# Output of a DFT surrogate for possibly hypothetical materials (not first-principles results)

compound  space group  case  functional  remark  result
AuGa–Si(110) interface  -  -  ML-r2SCAN with HSE06 band edges  this method failed a lab check  n-SBH 0.73 eV
AgAlTe$_{2}$  #122  silver self-interstitial ($\mathrm{Ag_{i}}$), in the growth environment that most promotes this defect  ML-r2SCAN+rVV10 with HSE06 band edges  further charges may be stable  E$_{form}$ (E$_{F}$ at midgap) 1.27 eV
BaCaMgAl  #216  neutral magnesium vacancy defect (VMg), Mg-rich  ML-r²SCAN  -  ΔE$_{f}$ 0.30 eV
Tl(0001)/ZnO(11−20) (wurtzite type)  -  -  ML-r2SCAN+rVV10 with HSE06 band edges  -  n-SBH -0.07 eV
C2H6O6S2Zn  Cc  -  ML-r2SCAN+rVV10  -  predicted E$_{g}$ 4.89 eV
a-W$_{46}$B$_{46}$Ni$_{8}$  -  -  ML-r²SCAN  a learned potential made the glass  formation energy 0.01 eV per atom
Mg$_{5}$NiZn$_{4}$  #123  -  ML-r²SCAN  -  formation energy per atom -0.08 eV per atom
Be$_{2}$TeSe  #156  tellurium self-interstitial ($\mathrm{Te_{i}}$), in the growth environment that most promotes this defect  ML-r2SCAN+rVV10 with HSE06 band edges  further charges may be stable  E$_{form}$ (E$_{F}$ at midgap) 4.33 eV